Machine-learning estimates, not calculations

When N occupying one O site in the first coordination shell of the Na-on-Hf substitution in polar orthorhombic HfO2 is calculated with ML-HSE06, the pair binding energy (N_O(+1) + Na_Hf(-3) → N_O–Na_Hf(-2)) is 1.11 eV.